Al2NiS4 (P-3m1, #164) by ML-r²SCAN and r²SCAN+rVV10 → static dielectric constant κ 7.8